Machine-learning estimates, not calculations

formula & space group & case & theory & energy gain upon Ni_Hf(-1) + Y_Hf(-1) → Ni_Hf–Y_Hf(-2) [eV] \\
\hline
HfO2 & Pca21 & Ni_Hf-Y_Hf complex & estimated HSE06 & 0.01 \\